Estimates, from a fitted model

Columns: ML-estimated melting point T_m [K]; ML-estimated hardness [GPa]; ML-estimated volume per atom [Å³]; ML-estimated isotropic shear modulus [GPa]
Bi2CaGa4O10 = 1400, 6.6, 13.2, 42.7
Ho2S7Ti2 = 1500, 3.37, 19.9, 40.1
Br6LaNa3 = 820, 0.62, 31, 8.4
Cd3N2Si = 1100, 5.7, 15.1, 48.2
Na3PSe3Te = 860, 1.05, 26, 8.2
FeI3 (space group P21/c) = 600, 0.83, 36, 7.5
Pd2Ti5 = 1500, 5.2, 16.1, 54